These calculated values have been blurred a little, so none is exact.

Checked the approximate hybrid DFT (HSE06) ε(−1/−3) − Ev for the (V_Sb + H_i) complex in zinc-blende gallium(III) antimonide (No. 216) (remark: v_Sb–H_i(-1) can rearrange into a lower defect; v_Sb–H_i(-3) can rearrange into a lower defect; v_Sb–H_i can rearrange into a lower defect; at or just beyond a band edge in HSE06) and got 0.36 eV.
Estimated metastable ε(−2/−3) − Ev for the (Y_Hf + V_O) complex in monoclinic hafnium zirconate (No. 7, chemically ordered alloy) (approximate hybrid DFT (HSE06)): about 5.75 eV.
The approximate DFT (r2SCAN) prediction for the lowest energy found at a separation of 2.95 Å relative to the nearest-neighbor pair (charge state +1) of the (Al_C + S_C) complex in diamond (carbon) is about 0.8 eV.
In the case of the (Al_Hf + F_O) complex in monoclinic hafnium dioxide, the association energy (neutral pair from neutral constituents, positive if bound) from approximate hybrid DFT (HSE06) is 5.10 eV.
With approximate r²SCAN+rVV10 with HSE06 band edges, the CBO (Na3Sb − HfO2) for Na3Sb(10-11) on top of monoclinic HfO2(10-1) is -0.83 eV.
In the approximate hybrid DFT (HSE06) description of the (V_O + V_O) complex in o-hafnium dioxide (No. 29), the association energy (Fermi level at the host's own trapped hole's level, positive if bound) is -0.30 eV.
We report the approximate hybrid DFT (HSE06) CBO (GaAs − Ge) for the interface of GaAs on Ge(110) as 0.06 eV.
The approximate hybrid DFT (HSE06) value of the interfacial segregation energy relative to bulk GaN for the Mg-for-Al or Mg-for-Ga substitution at the heterointerface of AlN on (0001)-oriented GaN (2.85×10¹⁴ cm⁻²) is -0.08 eV.
The approximate r²SCAN+rVV10 with HSE06 band edges number for the VBO (Bi2Te2Se − PtTeSe) of PtTeSe on Bi2Te2Se (remark: this method failed a lab check: barrier for holes) is about -0.02 eV.
